Approximate values: calculated results with some random noise added.

Approximate hybrid DFT (HSE06) puts the binding energy (neutral defects, isolated defects minus complex) for the Ga–W complex (Ga<sub>Zn</sub>–W<sub>In</sub>) in GaInO<sub>4</sub>Zn (P2/m, ordered mixed crystal) at -0.06 eV.
Using approximate hybrid DFT (HSE06), we find that the interface segregation energy E<sub>seg</sub> with respect to bulk Ge for the Li interstitial at the interface between Ge and the Si(001) substrate (1.69 × 10¹⁴ atoms per square centimeter) is about -0.08 eV.
Based on approximate hybrid DFT (HSE06), the binding energy (neutral defects, isolated defects minus complex) for the Al–Y complex (Al<sub>Zr</sub>–Y<sub>Zr</sub>) in monoclinic O<sub>2</sub>Zr (remark: the host may rearrange around Al_Zr–Y_Zr(0)) is estimated at 2.19 eV.
Approximate r2SCAN+rVV10 with HSE06 band edges puts the hole barrier from the bottom layer into the top layer for a bilayer with gallium selenide on top of germanium diiodide (remark: this method failed a lab check: barrier for holes) at about -0.21 eV.
Next is the F–H complex (F<sub>O</sub>–H<sub>i</sub>) in zircon-type HfO<sub>4</sub>Si (remark: the host may rearrange around F_O–H_i(-2); some electrons of F_O–H_i(-4) may be the host's own), where approximate DFT (r2SCAN) puts the (-2/-4) defect level above the top of the valence band at 6.13 eV.
With approximate r2SCAN+rVV10 with HSE06 band edges, the hole barrier from the bottom layer into the top layer for a bilayer with MgAl<sub>2</sub>Se<sub>4</sub> on top of tungsten disulfide (remark: this method failed a lab check: barrier for holes) is -0.5 eV.
Estimated dopant energy in bulk AlAs relative to bulk GaAs for the Mn-for-Al or Mn-for-Ga substitution at the heterointerface of AlAs on (001)-oriented GaAs (1.56 × 10¹⁴ atoms per square centimeter) (approximate DFT (r2SCAN)): about 0.19 eV.
The table lists the approximate HSE06 + SOC electron barrier from the first layer into the second layer for the interface of In<sub>0.375</sub>Al<sub>0.4375</sub>Ga<sub>0.1875</sub>P with gallium arsenide, pseudomorphic on GaAs(001) as 0.00 eV.
The hole barrier from the first layer into the second layer that approximate HSE06 + SOC assigns to the interface of In<sub>0.4375</sub>Ga<sub>0.5625</sub>As<sub>0.8125</sub>P<sub>0.1875</sub> with magnesium selenide, pseudomorphic on InP(110) is 1.82 eV.
For a bilayer with PtSeS on top of PtTeSe, the approximate r2SCAN+rVV10 with HSE06 band edges electron barrier from the bottom layer into the top layer is -0.56 eV.
The (0/-2) defect level above the top of the valence band that approximate PBE0 assigns to Al on Si's site next to O on N's site in β-Si3N4 (P63/m) (remark: the host may rearrange around Al_Si–O_N(-2)) is 4.78 eV.
Next is the Si–vacancy complex (Si<sub>In</sub>–V<sub>P</sub>) in InP, where approximate hybrid DFT (HSE06) puts the binding energy (neutral defects, isolated defects minus complex) at 0.52 eV.
Approximate hybrid DFT (HSE06) puts the 3D migration barrier for As migration by the vacancy mechanism in Ge (Fd-3m, diamond-cubic, on Ge's site, paired with a vacancy of Ge, charge -2, unpaired electrons: 1) (remark: At the lowest form or the saddle a carrier is only weakly bound, and spreads over much of the supercell; The program warned of excitonic_instability at the lowest form or on the highest hop, so an electronic state may not be the lowest) at about 0.51 eV.
